Calculated results with some random noise added

According to approximate HSE06, substitutional tungsten on the hafnium sublattice paired with a missing oxygen atom in monoclinic HfO2 has a +2/+1 thermodynamic level (from VBM) of 3.56 eV.